A fitted model's guesses for possibly hypothetical materials:

[ML-r²SCAN+rVV10] film of hcp Os (10-10) on scheelite-type ZrGeO4 (001) (remark: this method failed a lab check): work of separation = 1.79 J m-2
[ML-r2SCAN] KCa2Nb3O10 [P2_1/m]: bulk modulus = 84 GPa